ML-r2SCAN predicts that the (1 1 2) surface plane of orthorhombic CuCo4Hf3 (#47) has a surface energy per unit area of 2.25 J/m^2. ML-r2SCAN gives the (3 1 -1) surface plane of monoclinic NaGe2N3 (#9) a surface energy per unit area of 1.55 J/m^2. ML-r2SCAN predicts that the (1-10) surface of PtCu47Ge6 (P1) has a surface energy per unit area of 1.35 J/m^2. ML-r2SCAN gives the (2 0 -1) surface plane of monoclinic Ag2Ba3Si2 (#12) a surface energy per unit area of 0.47 J/m^2.